# A fitted model's guesses for materials that may not exist (not first-principles results)

We ran ML-r2SCAN on the (001) surface of LiCa2Cu7 (Amm2) and found that its specific surface energy is 0.91 J m-2.
When the (010) face of Al2CaCu3 (Cmmm, orthorhombic) is calculated with ML-r2SCAN, the specific surface energy is 1.28 J m-2.
We ran ML-r2SCAN+rVV10 on the (011) face of yttrium diselenide (Immm, orthorhombic) and found that its specific surface energy is 0.45 J m-2.
We ran ML-r2SCAN on the (102) face of scandium pyrosilicate (P4_12_12, tetragonal) and found that its specific surface energy is 1.35 J m-2.